Estimates, from a fitted model

Columns: ML-estimated band gap [eV]; ML-estimated room-temperature thermal conductivity [W/(m K)]; ML-estimated shear modulus G [GPa]
AlH2In4Se3 = 1.49 1.2 13.0
LiNiS4V = 0.41 1.7 24.6
Na2NiSe10 = 1.40 0.9 10.5
AlGaP4Sm2 (F-43m, cubic) = 1.36 2.7 41.0
BrLiO3 = 5.66 1.4 19.4
SiAgSbS4 = 2.20 0.61 13.4
Lu0.9Gd0.1VO4 = 3.74 6.9 54
Gd0.4Au0.6F3 = 3.48 1.3 11.8